Neural-network predictions for possibly hypothetical materials:

Calculations on a (102)-oriented surface of Ag₂CdSnTe₄ (silver cadmium tin telluride) in I-4 with an ML model of the study of adsorption in HSE06+D4 (starting from r2SCAN+rVV10's structures) yield an adsorption energy of S by HSE06+D4 of 0.35 eV. With an ML model of the study of adsorption in HSE06+D4 (starting from r2SCAN's structures), we obtain for a (11-21)-oriented surface of Dy-Pd-Bi compound DyPdBi in P-62m an adsorption energy of H by HSE06+D4 of -0.61 eV. Calculations on the Y₂IHg (10-1) surface in P2₁/m with an ML model of the study of adsorption in HSE06+D4 (starting from r2SCAN's structures) yield an adsorption energy of H by HSE06+D4 of -0.52 eV. With ML-RPBE, we obtain for a (010)-oriented surface of Mn-Zn-Pd compound MnZnPd₈ in P1 an adsorption energy of H by RPBE of -0.35 eV. With an ML model of the study of adsorption in HSE06 (starting from r2SCAN's structures), we obtain for a (010)-oriented surface of LuAM (LuAM) an adsorption energy of F by HSE06 of -0.58 eV. With ML-RPBE, we obtain for a (112)-oriented surface of La-Rh-Ga compound La₃Rh₄Ga₇ in C2/m an adsorption energy of S by RPBE of -1.73 eV. With ML-RPBE, we obtain for a (100)-oriented surface of Pd-Ag-Ga compound PdAgGa₃ in C2/m an adsorption energy of H by RPBE of 0.35 eV. Calculations on a (010)-oriented surface of Mn-Co-Zn compound MnCo₄Zn₂ in Cmmm with ML-r2SCAN meta-GGA yield an adsorption energy of O by r2SCAN of -0.08 eV.